Predictions of a model fitted to DFT for known or invented materials (not calculations).

amorphous Ni44Al29Zr27 was studied in ML-r2SCAN (remark: a learned potential made the glass; the modulus is about 15% above a fully relaxed glass's), where its E-modulus equals 118 GPa.
Within ML-r2SCAN+rVV10, a-Hf–La–O–N (29.6 at.% Hf, 6.9 at.% La, 51.4 at.% O and 12.1 at.% N) (remark: a learned potential made the glass) is found to have an E-modulus of 134 GPa.
a-Si–Zr–Ta–O (11.1 at.% Si, 10.8 at.% Zr, 9.8 at.% Ta and 68.3 at.% O) was studied in ML-r2SCAN+rVV10 (remark: a learned potential made the glass), where its E-modulus equals 85 GPa.
Within ML-r2SCAN+rVV10, a-Al–Ba–Sr–Hf–O (17.1 at.% Al, 12.4 at.% Ba, 7.3 at.% Sr, 6 at.% Hf and 57.3 at.% O) (remark: a learned potential made the glass) is found to have an E-modulus of 69 GPa.
amorphous Co39Se61 was studied in ML-r2SCAN+rVV10 (remark: a learned potential made the glass), where its E-modulus equals 40.6 GPa.
Within ML-r2SCAN+rVV10, a-Zr–W–O–N (17.4 at.% Zr, 16 at.% W, 34 at.% O and 32.6 at.% N) (remark: a learned potential made the glass) is found to have an E-modulus of 127 GPa.
Within ML-r2SCAN+rVV10, a-Ga–Ge–O (33.9 at.% Ga, 5.1 at.% Ge and 61 at.% O) (remark: a learned potential made the glass) is found to have an E-modulus of 110 GPa.
Within ML-r2SCAN+rVV10, a-ScAsSb (atomic ratio Sc:As:Sb = 52:18:30) (remark: a learned potential made the glass) is found to have an E-modulus of 66 GPa.
amorphous Sb15S23Se62 was studied in ML-r2SCAN+rVV10 (remark: a learned potential made the glass), where its E-modulus equals 13.7 GPa.
Within ML-r2SCAN+rVV10, a-Zr<sub>26.3</sub>Ge<sub>7</sub>O<sub>66.7</sub> (remark: a learned potential made the glass) is found to have an E-modulus of 125 GPa.
Within ML-r2SCAN+rVV10, amorphous Te83W17 oxide (remark: a learned potential made the glass) is found to have an E-modulus of 47.5 GPa.
a-Te–Ti–Zn–O (17.2 at.% Te, 15.2 at.% Ti, 1.4 at.% Zn and 66.2 at.% O) was studied in ML-r2SCAN+rVV10 (remark: a learned potential made the glass), where its E-modulus equals 64 GPa.